Predictions of a model fitted to DFT for real and hypothetical materials.

We ran ML-r²SCAN with HSE06 band edges on the GaN(000-1)–Ag interface (remark: this method failed a lab check) and found that its n-type Schottky barrier is 2.5 eV.